Estimates, from a fitted model

For each compound: ML-estimated thermal conductivity [W/(m K)]; ML-estimated formation enthalpy [eV/atom]; ML-estimated isotropic shear modulus [GPa]; ML-estimated Debye characteristic temperature [K]; ML-estimated volume per atom [Å³]
Cd2NiC3O9: 3.26 -1.52 43 442 10.60
Cs3BiS3 (R3m): 0.454 -1.12 7.1 125 37.5
RbCa2Br5: 0.90 -2.27 7.0 150 36.2
Ca4ErLa3O10: 1.41 -3.56 59 424 15.32
Ca4ErPr3O10 (Cm): 1.33 -3.52 61 429 14.98
K2W7O22: 3.59 -2.21 53 346 13.70
Co0.2Cd0.8H2O2 (P-3m1): 2.12 -1.14 22 333 9.45
Y4Si3O12: 4.83 -3.67 64 545 12.83
Zn4In2I3: 2.17 -0.42 12 154 30.0
K3SbS3 (R3m): 1.04 -1.14 9 195 30.3
Cd3Si2Sn3C5: 10.0 0.40 48 303 16.48
Sc5Sn3P: 4.18 -0.98 50 322 21.7
Zn2AlCo (Pm-3m): 34.4 -0.26 63 422 13.40
Rb0.97Cs0.03AgBr2: 0.427 -1.26 7.6 135 31.7
YFeSb: 3.92 -0.70 42 278 21.4
Sr3Cd12As6P4: 1.82 -0.52 30 239 24.1
SrIrPbS3F: 1.09 -1.39 27 213 21.0
Sr0.999Ce0.001F2.001: 7.6 -4.23 35 382 16.31
HfMnSb: 9.2 -0.51 56 281 19.37
Na3VTe4: 0.71 -0.68 4.7 124 31.7
LaAgMoWO8: 1.54 -2.29 31 283 14.05
aluminium monotelluride: 7.9 -0.52 15 199 29.4
Tm2Se3O12: 2.75 -1.78 27 310 14.52
KBi(WS4)2: 1.01 -0.60 13 181 24.6